According to ML-r2SCAN, Nb4LaLiO12 (space group C2/c) has an effective hole mass of 5.4 m0.

According to ML-r2SCAN, RhLuO3 (space group Imma) has an effective hole mass of 1.90 m0.

According to ML-r²SCAN+rVV10, Sr6Ge3Se4O8 (space group P-6) has an effective hole mass of 2.59 m0.

According to ML-r²SCAN+U, MoFe2O6 (space group C2/c) has an effective hole mass of 3.5 m0.

According to ML-r2SCAN, Nb7BiO19 (space group P-6c2) has an effective hole mass of 4.8 m0.

According to ML-r²SCAN+rVV10, CuScLaLiTe4 (space group Cc) has an effective hole mass of 0.53 m0.

At the ML-r2SCAN level, AlMg2BaNaSi3O10F2 (space group P1) shows an effective hole mass of 9.0 m0.

At the ML-r²SCAN+rVV10 level, Cd2SrCl6 (space group C2/m) shows an effective hole mass of 2.80 m0.

At the ML-r2SCAN level, BiTl3Ti2Sr2O12 (space group P1) shows an effective hole mass of 2.62 m0.

At the ML-r2SCAN level, Cs3PdH7 (space group P4/mbm) shows an effective hole mass of 0.84 m0.

According to ML-r²SCAN+rVV10, BiMg3As2P (space group C2/m) has an effective hole mass of 0.48 m0.

According to ML-r²SCAN+rVV10, without spin-orbit coupling, averaged at 300 K, over all directions, ordered Na0.125Li0.875H (space group C2) has an avg. mh* of 1.54 m0.